Read every value below as a machine-learned estimate of what the stated method would give, not as a calculation or measurement. Some random noise has been added.

Based on estimated r2SCAN, the work of adhesion (energy per area to part the interface into relaxed surfaces, leaving the impurity where the energy is lower) for the Sn(100)/Nb2O5(111) (B-type pentoxide structure) junction incorporating a sheet density of 6.0e14 Zr atoms per cm² (remark: not checked against measurements) is estimated at 1.0 J/m2.
We consider a layer of Cu(111) on a substrate of Si-ended La2SiO5(010) (X1 oxyorthosilicate structure) with S at a dose of 7.3e14 cm^-2 sandwiched between them (remark: this method failed a lab check: a work of adhesion's change between two substrates), for which the estimated r2SCAN+rVV10 relaxed separation energy per unit area is 0.5 J/m².
This section concerns the interface between Ni(111) and spinel-type MgGa2O4(001) containing B impurities at 4.3e14 cm⁻² (remark: this method failed a lab check: a work of adhesion's change between two substrates), whose relaxed interfacial work of separation in estimated r2SCAN+rVV10 is about 2.06 J/m2.
Applied to Zr-ended aluminium diboride-type ZrB2(0001) covered first with Cl at 2/3 monolayer coverage and then with Fe(110) (remark: not checked against measurements), estimated r2SCAN gives the separation energy per unit area (after relaxation, impurity kept on the side that minimizes the energy) as 0.2 J/m2.
The estimated r2SCAN number for the separation energy per unit area (after relaxation, impurity kept on the side that minimizes the energy) of β-gallia-type Ga2O3(100) coated with Ca(001), with Al at a coverage of 1/3 ML at the boundary (remark: not checked against measurements) is 1.8 J/m².
Estimated r2SCAN puts the film-substrate work of separation (including relaxation, with the impurity remaining on the surface where it is more stable) for the Pd(001)-on-ZrO2(101) (tetragonal zirconia structure) interface carrying 4.4 atoms of Cl per square nanometre (remark: not checked against measurements) at 0.1 J/m².
The estimated r2SCAN+rVV10 number for the separation energy per unit area (after relaxation, impurity kept on the side that minimizes the energy) of a film of Re(0001) on baddeleyite-type ZrO2(-111) with a sheet density of 5.3e14 B atoms per cm² at the interface (remark: this method failed a lab check: a work of adhesion's change between two substrates) is 1.34 J/m².
In the case of TiN(001) deposited over an amount of Cl equivalent to 0.44 ML on rhombohedral perovskite-type LaAlO3(11-20) (remark: not checked against measurements), the work of separation from estimated r2SCAN is 0.29 J/m2.
We report the estimated r2SCAN+rVV10 work of separation after relaxation for the NiAl(110)/Ta2C(01-12) (anti-CdI2 structure) boundary decorated with Mg impurities at 1.3e15 cm⁻² (remark: this method has passed no lab check, and failed one on pairs that react) as 2.2 J/m2.
Note on Sn(100) bonded to SiO2(111) (α-cristobalite structure) with 13.3 atoms of O per square nanometre in between (remark: this method failed a lab check: a work of adhesion's change between two substrates): film-substrate work of separation (including relaxation, with the impurity remaining on the surface where it is more stable) with estimated r2SCAN+rVV10 is about 0.5 J/m².
Property: separation energy per unit area (after relaxation, impurity kept on the side that minimizes the energy); system: the Co(0001)/X2 oxyorthosilicate-type Y2SiO5(001) interface after the addition of 8.3 H atoms per square nanometre (remark: not checked against measurements); estimated r2SCAN value: 0.60 J/m2.
According to estimated r2SCAN+rVV10, the relaxed film-substrate work of separation for B-ended aluminium diboride-type ZrB2(0001) coated with La(111), with O at a dose of 9.0e14 cm^-2 at the boundary (remark: this method has passed no lab check, and failed one on pairs that react) equals 0.57 J/m².
System: Mo(110) on polar orthorhombic hafnia-type HfO2(100) with 9.9e14 atoms/cm² of Mn between them (remark: this method failed a lab check: a work of adhesion's change between two substrates); functional: estimated r2SCAN+rVV10; relaxed work of separation: about 2.4 J/m².
The separation energy per unit area (after relaxation, impurity kept on the side that minimizes the energy) that estimated r2SCAN+rVV10 assigns to an overlayer of Bi(0001) on wurtzite-type AlN(10-10) with C at a dose of 3.7e14 cm^-2 at the buried interface (remark: this method failed its lab check) is 0.9 J/m².
Here the work of separation for Cu(111) on rutile-type IrO2(101) with Zr at a coverage of 0.33 ML trapped beneath the film (remark: not checked against measurements) is given by estimated r2SCAN as 1.2 J/m2.
